Surrogate-model predictions

According to surrogate r²SCAN+rVV10, W2C (101) [Pbcn] on a PrMg2 (111) [Fd-3m] substrate has a work of separation of 3.51 J/m2.
At the surrogate r²SCAN+rVV10 level, I4/mcm CuAl2(110) on P4/nmm ZrSiS(001) shows a work of separation of 0.79 J/m2.
At the surrogate r²SCAN+rVV10 level, Ba3P4 (110) [Fdd2] on a CsCl (110) [Pm-3m] substrate shows a work of separation of 0.52 J/m2.
At the surrogate r²SCAN+rVV10 level, Sn-ended 211 MAX-structured Zr2SnC (0001) covered by Cd (0001) (remark: this method has passed no lab check, and failed one on pairs that react) shows a work of separation of 1.3 J/m2.
At the surrogate r²SCAN+rVV10 level, NbO (100) [Pm-3m] on a MgSb2O6 (100) [P4_2/mnm] substrate (remark: this method failed a lab check: work of separation) shows a work of separation of 3.83 J/m2.
At the surrogate r²SCAN+rVV10 level, TiSe (10-10) [P6_3/mmc] on a Ba2ZnAs2 (010) [Ibam] substrate (remark: this method failed a lab check: work of separation) shows a work of separation of 0.52 J/m2.
According to surrogate r²SCAN+rVV10, Fm-3m Ag(100) on Pnnm RuAs2(101) (remark: this method failed a lab check: work of separation) has a work of separation of 1.87 J/m2.
At the surrogate r²SCAN+rVV10 level, CoB (001) [Pnma] on a K3Sb (0001) [P6_3/mmc] substrate (remark: this method failed a lab check: work of separation) shows a work of separation of 1.2 J/m2.
At the surrogate r²SCAN+rVV10 level, TiAlN2 (001) [P4/mmm] [rock salt (100)] on a Fe3O4 (100) [Fd-3m] substrate shows a work of separation of 3.72 J/m2.
At the surrogate r²SCAN+rVV10 level, Nb-ended 211 MAX-structured Nb2AlC (0001) covered by Ru (0001) (remark: this method has passed no lab check, and failed one on pairs that react) shows a work of separation of 5.87 J/m2.
At the surrogate r²SCAN+rVV10 level, Li3N (11-20) [P6/mmm] on a Ge2ON2 (110) [Cmc2_1] substrate shows a work of separation of 2.78 J/m2.
At the surrogate r²SCAN+rVV10 level, K (110) [Im-3m] on a TiRu (111) [Pm-3m] substrate shows a work of separation of 1.2 J/m2.
At the surrogate r²SCAN+rVV10 level, SrRuO3 (100) [Pnma] on a CsCl (110) [Pm-3m] substrate (remark: this method failed a lab check: work of separation) shows a work of separation of 0.88 J/m2.
According to surrogate r²SCAN+rVV10, NdZn (110) [Pm-3m] on an InP (110) [F-43m] substrate (remark: this method failed a lab check: work of separation) has a work of separation of 1.76 J/m2.
According to surrogate r²SCAN+rVV10, Ti2GaC (0001) [P6_3/mmc] on a La2Si2O7 (011) [P2_1/c] substrate (remark: this method failed a lab check: work of separation) has a work of separation of 1.78 J/m2.
At the surrogate r²SCAN+rVV10 level, Ca(111) on ZrSiO4(100) (zircon structure) (remark: this method failed a lab check: a work of adhesion's change between two substrates) shows a work of separation of 1.47 J/m2.
At the surrogate r²SCAN+rVV10 level, R3m GeTe(11-20) on Cmce LaOS(110) shows a work of separation of 0.7 J/m2.
At the surrogate r²SCAN+rVV10 level, Nb4AlC3 (0001) [P6_3/mmc] on a SrPd2 (100) [Fd-3m] substrate shows a work of separation of 3.2 J/m2.
According to surrogate r²SCAN+rVV10, FeBO3 (10-11) [R-3c] on a MoS2 (0001) [P6_3/mmc] substrate has a work of separation of 0.35 J/m2.
According to surrogate r²SCAN+rVV10, Pm-3m RuAl(110) on P63/mmc InGaO3(11-20) (remark: this method failed a lab check: work of separation) has a work of separation of 1.98 J/m2.
According to surrogate r²SCAN+rVV10, ThNi2 (10-11) [P6/mmm] on a Nb4O5 (100) [P4_2/nmc] substrate has a work of separation of 3.02 J/m2.
At the surrogate r²SCAN+rVV10 level, NbN (100) [Fm-3m] on an As2Se3 (010) [P2_1/c] substrate (remark: this method failed a lab check: work of separation) shows a work of separation of 0.69 J/m2.
At the surrogate r²SCAN+rVV10 level, Au (111) [Fm-3m] on a BaTe (100) [Fm-3m] substrate (remark: this method failed a lab check: work of separation) shows a work of separation of 0.92 J/m2.
At the surrogate r²SCAN+rVV10 level, Pnma SnS(100) on I-42d AgAlSe2(103) shows a work of separation of 0.34 J/m2.